Sr2GaN2F (Pnma, No. 62), strontium vacancy, under the most favorable growth conditions for the defect
functional: ML-r2SCAN with HSE06 band edges
remark: further charges may be stable
formation energy with the Fermi level at midgap: 2.97 eV

Rb2ScBi2SbO8 (Cm)
functional: ML-r2SCAN+rVV10
m_h: 3.14 m0

inverse perovskite Ti3InN, neutral nitrogen vacancy, under nitrogen-rich conditions
functional: ML-r2SCAN
formation energy E_f: 4.19 eV

amorphous Te-Sb-As (9 at.% Sb and 7 at.% As, balance Te)
functional: an ML model of a learned potential
mass density: 5.91 g/cm³